Surrogate-model predictions

| formula | symmetry | case | theory | result |
|---|---|---|---|---|
| 3C-SiC | - | Cl on C's site next to O on C's site | ML-predicted HSE06 | association energy for Cl_C(+1) + O_C(+2) → Cl_C–O_C(+3) 0.15 eV |
| rutile SnO2 | - | Ga on Sn's site next to Ti on Sn's site | ML-HSE06 | fixed-charge binding energy for Ga_Sn(-1) + Ti_Sn(0) → Ga_Sn–Ti_Sn(-1) 0.08 eV |
| α-Al2O3 | - | S occupying one O site and an interstitial Co atom side by side | estimated HSE06 | binding energy (positive if they attract) (Fermi level at the conduction band's bottom) 0.66 eV |
| monoclinic HfO2 | P21/c | Mn at an interstitial site directly beside an empty Hf lattice site | estimated HSE06 | binding energy (positive if they attract) (v_Hf(-4) + Mn_i(+3) → v_Hf–Mn_i(-1)) 5.69 eV |
| wurtzite GaN | P63mc | nearest-neighbour configuration of Re on the Ga sublattice and S on the N sublattice | estimated HSE06 | binding energy with the Fermi level at the conduction band's bottom 0.99 eV |
| litharge-type SnO | - | substitutional F on the O sublattice paired with Zn replacing a Sn atom | surrogate HSE06 | pair binding energy at total charge 0 0.45 eV |
| beta-Si3N4 | P63/m | As_Si-Ti_Si complex | ML-predicted HSE06 | neutral complex dissociation energy 1.27 eV |
| crystalline InGaZnO4, with Ga and Zn ordered in rows | - | W on In's site next to interstitial N | ML-predicted HSE06 | binding energy (positive if they attract) (W_In(+2) + N_i(0) → W_In–N_i(+2)) 1.77 eV |
| wurtzite AlN | - | manganese in place of one aluminum atom beside substitutional iron on the aluminum sublattice | ML-estimated HSE06 | fixed-charge binding energy (q = +2) -0.01 eV |
| diamond | - | 1NN complex of substitutional As on the C site with one Cr atom in an interstitial position | ML-predicted HSE06 | pair binding energy (As_C(+1) + Cr_i(+2) → As_C–Cr_i(+3)) -1.64 eV |
| cubic In2O3 | - | nearest-neighbour pair of Mg substituting for In and the La_In substitutional defect | ML-HSE06 | equilibrium binding energy at the conduction band's bottom 0.09 eV |
| anatase O2Ti | - | vanadium interstitial defect neighboring silicon substituting for titanium | ML-estimated DFT-HSE06 | Eb for Si_Ti^0 + vanadium_i^+ -> (Si_Ti-vanadium_i)^+ (positive means attraction) 0.37 eV |
| β-Ga2O3 | C2/m | Te-on-O substitution directly beside Fe substituting for Ga | surrogate HSE06 | energy gain upon Fe_Ga(-1) + Te_O(0) → Fe_Ga–Te_O(-1) 0.33 eV |
| α-quartz SiO2 | - | substitutional F on the O site directly beside interstitial Li | ML-HSE06 | binding energy of the complex formed via F_O(-1) + Li_i(+1) → F_O–Li_i(0) 1.76 eV |
| diamond cubic Si | Fd-3m | Co_Si-S_Si pair | ML-HSE06 | association energy for Co_Si(-1) + S_Si(+1) → Co_Si–S_Si(0) 1.5 eV |
| Hf0.5Zr0.5O2 in hafnia's polar orthorhombic form, with Hf and Zr in alternate (001) planes | - | nearest-neighbor pair of a Se_O substitution and As substituting for Zr | ML-predicted HSE06 | energy released by the reaction As_Zr(-3) + Se_O(0) → As_Zr–Se_O(-3) 1.05 eV |
| hafnon, HfSiO4 | - | single Zr atom replacing Hf and one In atom in place of a host Hf atom on neighbouring sites | ML-HSE06 | energy released by the reaction In_Hf(-1) + Zr_Hf(0) → In_Hf–Zr_Hf(-1) -0.01 eV |
| h-BN | P63/mmc | single Be atom replacing B directly beside K occupying one B site | ML-estimated HSE06 | binding energy for E_F pinned at the valence band's top 2.05 eV |
| rock-salt MgO | - | C on O's site next to La on Mg's site | estimated HSE06 | binding energy for all-neutral constituents 3.94 eV |
| quartz-type GeO2 | - | extra K atom between lattice sites paired with Y at a site normally held by Ge at nearest-neighbour distance | ML-HSE06 | neutral complex dissociation energy 4.79 eV |
| monoclinic ZrO2 | - | substitutional S on the O site paired with the Ni_i defect at nearest-neighbour distance | estimated HSE06 | binding energy for S_O(0) + Ni_i(0) → S_O–Ni_i(0) 0.56 eV |
| sphalerite ZnSe | - | Zr at a site normally held by Zn as a nearest neighbour of the Si-on-Zn substitution | ML-HSE06 | energy lowering upon pairing, Si_Zn(+2) + Zr_Zn(+2) → Si_Zn–Zr_Zn(+4) -1.29 eV |
| In0.5Ga0.5As, with In and Ga in alternate (001) planes (the real alloy is mostly random) | - | Ca on Ga's site next to Si on As's site | ML-estimated HSE06 | pair binding energy for a Fermi level at the conduction band's bottom -0.63 eV |
| SiGe, ordered as zinc blende (the real alloy is random) | - | arsenic at a silicon site paired with gallium replacing a germanium atom | ML-HSE06 | charge-neutral pair binding energy 1.71 eV |